ML-r2SCAN+rVV10 gives HfZn3HgTeS5 [No. 160] an estimated least direct gap of 0.84 eV.
ML-r2SCAN+U+rVV10 gives Na3Zn3Sb3MoCl20 [No. 160] an estimated least direct gap of 1.84 eV.